Surrogate-model predictions for known or invented materials (not first-principles results).

Pm-3m PrCd(110) on P63/mmc WS2(0001) by ML-r²SCAN+rVV10 with HSE06 band edges (remark: this method failed a lab check; 4f levels left out) → electron injection barrier 0.4 eV
film of cubic titanium nitride (100) on rhombohedral KYS2(0001) by ML-r²SCAN+rVV10 with HSE06 band edges (remark: this method failed a lab check) → electron injection barrier 2.7 eV
P63/mmc AlTi4N3(0001) on C2/c Ta2O5(100) by ML-r²SCAN+rVV10 with HSE06 band edges (remark: this method failed a lab check) → electron injection barrier 0.5 eV
film of monoclinic cobalt monogermanide (100) on hexagonal boron nitride (0001) by ML-r²SCAN+rVV10 with HSE06 band edges (remark: this method failed a lab check) → electron injection barrier 3.1 eV
film of tetragonal chromium dioxide (100) on tetragonal barium peroxide (001) by ML-r²SCAN+rVV10 with HSE06 band edges (remark: this method failed a lab check) → electron injection barrier 3.2 eV
film of cubic scandium trialuminide (111) on rhombohedral MgAl2Se4(0001) by ML-r²SCAN+rVV10 with HSE06 band edges (remark: this method failed a lab check) → electron injection barrier 0.5 eV
Fm-3m NbN(100) on Pnma Mg2SiO4(010) by ML-r²SCAN+rVV10 with HSE06 band edges (remark: this method failed a lab check) → electron injection barrier 1.9 eV
P63/mmc Zr(10-11) on P2/c LuTaO4(010) by ML-r²SCAN+rVV10 with HSE06 band edges (remark: this method failed a lab check) → electron injection barrier 0.9 eV
P-6m2 MoC(10-11) on P63mc AlN(11-20) by ML-r²SCAN+rVV10 with HSE06 band edges (remark: this method failed a lab check) → electron injection barrier 2.6 eV
film of hexagonal zirconium(0001) on cubic gallium arsenide (110) by ML-r²SCAN+rVV10 with HSE06 band edges (remark: this method failed a lab check) → electron injection barrier 0.5 eV
film of face-centered cubic platinum(100) on tetragonal Cu2HgGeS4(110) by ML-r²SCAN+rVV10 with HSE06 band edges (remark: this method failed a lab check) → electron injection barrier 0.3 eV
film of tetragonal diplatinum silicide (112) on cubic zinc sulfide (100) by ML-r²SCAN+rVV10 with HSE06 band edges (remark: this method failed a lab check) → electron injection barrier 1.9 eV
film of β-Ta2N(0001) on hexagonal Ba4Ta2O9(0001) by ML-r²SCAN+rVV10 with HSE06 band edges (remark: this method failed a lab check) → electron injection barrier 3.3 eV
film of cubic calcium(111) on α-GaGeTe(0001) by ML-r²SCAN+rVV10 with HSE06 band edges (remark: this method failed a lab check) → electron injection barrier 0.5 eV
film of hexagonal tantalum diboride (0001) on cubic potassium chloride (100) by ML-r²SCAN+rVV10 with HSE06 band edges (remark: this method failed a lab check) → electron injection barrier 2.7 eV
I4/mmm ZrAl3(101) on Pna21 BeSiN2(010) by ML-r²SCAN+rVV10 with HSE06 band edges (remark: this method failed a lab check) → electron injection barrier 3.1 eV
film of hexagonal niobium diselenide (0001) on tetragonal Ba2OTe(001) by ML-r²SCAN+rVV10 with HSE06 band edges (remark: this method failed a lab check) → electron injection barrier 2.4 eV
film of B1 holmium arsenide (100) on orthorhombic calcium stannate (010) by ML-r²SCAN+rVV10 with HSE06 band edges (remark: this method failed a lab check; 4f levels left out) → electron injection barrier 0.6 eV
C2/m NbTe2(20-1) on Pnma GeSe(100) by ML-r²SCAN+rVV10 with HSE06 band edges (remark: this method failed a lab check) → electron injection barrier 1.2 eV
film of face-centered cubic rhodium(111) on cubic cadmium selenide (100) by ML-r²SCAN+rVV10 with HSE06 band edges (remark: this method failed a lab check) → electron injection barrier 0.5 eV
Fm-3m Co2FeAl(111) on P63/mmc InGaO3(0001) by ML-r²SCAN+rVV10 with HSE06 band edges (remark: this method failed a lab check) → electron injection barrier -0.1 eV
Pnma Pd3B(110) on P4/nmm NdSF(001) by ML-r²SCAN+rVV10 with HSE06 band edges (remark: this method failed a lab check; 4f levels left out) → electron injection barrier -0.1 eV
film of cubic niobium-germanium(111) on trigonal silica(01-11) by ML-r²SCAN+rVV10 with HSE06 band edges (remark: this method failed a lab check) → electron injection barrier 2.9 eV
Fm-3m Pt(100) on I41/a SrZnF4(001) by ML-r²SCAN+rVV10 with HSE06 band edges (remark: this method failed a lab check) → electron injection barrier 2.8 eV